Machine-learning estimates for known or invented materials (not first-principles results)

Compound	Space group	Theory	Result
YGe on an O-terminated diamond(110) substrate	-	ML-r2SCAN meta-GGA	interfacial energy γ -3.65 J/m2
(10-12)-oriented trigonal Cs3SrZr8Ag surface	P-3m1, no. 164	ML-r2SCAN meta-GGA	work function φ 2.31 eV
(001)-oriented tetragonal La4Cu15Ag12Sb2Au24 surface	P4/nmm, no. 129	an ML model of the study of adsorption in HSE06+D4 (starting from r2SCAN's structures)	adsorption energy E_ads of CO calculated using HSE06 with the D4 dispersion correction -0.47 eV
orthorhombic Zr4CoSi3NiAg3	Fmmm, no. 69	ML-r2SCAN meta-GGA	electron-phonon resistivity at 300 K 74 μΩ cm